# ML estimates for real and hypothetical materials

[ML-r2SCAN] CuAg2Zn [Imm2]: interband ε2 (1.25 eV) = 13.3
[ML-r2SCAN] Sc2Ni5SnB2 [P4/mbm]: interband ε2 (1.25 eV) = 18.0
[ML-r2SCAN] ScAgZn [P-62m]: interband ε2 (1.25 eV) = 23.5
[ML-r2SCAN] Ca7Zr2Mn2ZnPd4 [Immm]: interband ε2 (1.25 eV) = 26.4
[ML-r2SCAN] Au4In2GeSb [Fmmm]: interband ε2 (1.25 eV) = 31.5
[ML-r2SCAN] Zr3Ti2Sb3 [P63/mcm]: interband ε2 (1.25 eV) = 26.5
[ML-r2SCAN] SrHfPt2Cu [I-4m2]: interband ε2 (1.25 eV) = 16.1
[ML-r2SCAN] Sr2Ag4Ca5 [Immm]: interband ε2 (1.25 eV) = 16.9
[ML-r2SCAN] Y3Co4As12P24Ru8 [Pmmm]: interband ε2 (1.25 eV) = 8.6
[ML-r2SCAN] ScPt3P2 [C2/m]: interband ε2 (1.25 eV) = 25.8
[ML-r2SCAN] Zr12VGaBi3 [P21]: interband ε2 (1.25 eV) = 35.1
[ML-r2SCAN] CaRu4P3 [P4/mmm]: interband ε2 (1.25 eV) = 18.2
[ML-r2SCAN] Os3CoY4 [Immm]: interband ε2 (1.25 eV) = 28.4
[ML-r2SCAN] Hf2Zr2C3 [C2/m]: interband ε2 (1.25 eV) = 16.2
[ML-r2SCAN] Ba3Ga4Al4 [Immm]: interband ε2 (1.25 eV) = 21.8
[ML-r2SCAN] TaPtSi [Pnma]: interband ε2 (1.25 eV) = 22.4
[ML-r2SCAN+rVV10] SrMo6Te8 [R-3]: interband ε2 (1.25 eV) = 5.08
[ML-r2SCAN] CrFeNiGe [F-43m]: interband ε2 (1.25 eV) = 25.7
[ML-r2SCAN] La2Cu7Al3 [P2/m]: interband ε2 (1.25 eV) = 22.2
[ML-r2SCAN] Ni12Al4C [P4/mmm]: interband ε2 (1.25 eV) = 50.2
[ML-r2SCAN] Mn2Zr2N3 [C2/m]: interband ε2 (1.25 eV) = 21.3
[ML-r2SCAN] Pd2HfAl [Fmm2]: interband ε2 (1.25 eV) = 29.4
[ML-r2SCAN] ScGe2S4 [Imma]: interband ε2 (1.25 eV) = 3.03
[ML-r2SCAN] YAuAs2 [P4/nmm]: interband ε2 (1.25 eV) = 15.4